Estimates for ideal, clean interfaces

At the surrogate r²SCAN+rVV10 level, the Ti₅Se₄ (100)/tetragonal HfO₂ (101) interface (remark: this method failed a lab check: work of separation) shows a separation work of 0.86 J/m^2.
According to surrogate r²SCAN+rVV10, R-3m RbTbSe2(0001) on F-43m InP(111)A has a separation work of 0.33 J/m^2.
According to surrogate r²SCAN+rVV10, the ZrTe₅ (010)/LaNbO₄ (22-1) interface (remark: this method failed a lab check: work of separation) has a separation work of 0.36 J/m^2.
According to surrogate r²SCAN+rVV10, the Ti₃B₄ (001)/LiI (100) interface (remark: this method failed a lab check: work of separation) has a separation work of 0.64 J/m^2.
At the surrogate r²SCAN+rVV10 level, Pnnm Pd2B(101) on Pnnm FeP2(001) (remark: this method failed a lab check: work of separation) shows a separation work of 3.03 J/m^2.
At the surrogate r²SCAN+rVV10 level, Pt(111) on WO2(100) (tugarinovite structure) (remark: this method has passed no lab check, and failed one on pairs that react) shows an ideal work of separation (W_sep) of 2 J/m^2.
According to surrogate r²SCAN+rVV10, a film of Tl (0001) on SrSnO₃ (001) (remark: this method failed a lab check: a work of adhesion's change between two substrates) has an ideal work of separation (W_sep) of 0.89 J/m^2.
At the surrogate r²SCAN+rVV10 level, Pm-3m ErMg(100) on Fm-3m ScS(100) shows a separation work of 1.95 J/m^2.
At the surrogate r²SCAN+rVV10 level, the Nb₃Au (110)/RbLuSe₂ (0001) interface (remark: this method failed a lab check: work of separation) shows a separation work of 0.47 J/m^2.
At the surrogate r²SCAN+rVV10 level, Be(0001) on WB(110) (α-MoB structure) (remark: this method has passed no lab check, and failed one on pairs that react) shows an ideal work of separation (W_sep) of 3.22 J/m^2.
According to surrogate r²SCAN+rVV10, the TaB (010)/Cu₂CdSiS₄ (110) interface (remark: this method failed a lab check: work of separation) has a separation work of 2.52 J/m^2.
According to surrogate r²SCAN+rVV10, the LaBi (100)/hexagonal Co (10-11) interface has a separation work of 2.12 J/m^2.